| compound | symmetry | theory | remark | result |
|---|---|---|---|---|
| BaAgP(10-10)/SnSe2(0001) stack | - | ML-r2SCAN+rVV10 with HSE06 band edges | - | ΔEv (film relative to the substrate) 1.17 eV |
| amorphous magnesium-nitrogen-hydrogen (43 at.% Mg, 51 at.% N and 6 at.% H, mass density 2.849 g cm⁻³) | - | ML-r2SCAN+rVV10 | a learned potential made the glass | energy of formation from the elements -0.80 eV per atom |
| amorphous (Ti0.62Si0.31Zr0.07)O2 | - | ML-r2SCAN+rVV10 | a learned potential made the glass | energy of formation from the elements -3.19 eV per atom |
| amorphous Si0.558N0.442:H (14 at.% H, mass density 3.112 g cm⁻³) | - | ML-r2SCAN+rVV10 | a learned potential made the glass | energy of formation from the elements -0.55 eV per atom |
| Br5ClLa2 | #6 | ML-r2SCAN+rVV10 | - | mh* 2.16 m_e |
| amorphous Si86Ti14 oxynitride with 19% N | - | ML-r2SCAN+rVV10 | a learned potential made the glass | energy of formation from the elements -2.57 eV per atom |
| NiO8S2Tl | #12 | ML-r2SCAN+U | - | heat of formation -1.41 eV per atom |
| SrSnO3/CaZrO3 interface grown on LaInO3(001) | - | an ML model of a dielectric-dependent hybrid + SOC | this method failed a lab check | ΔEv (first layer relative to the second layer) -0.17 eV |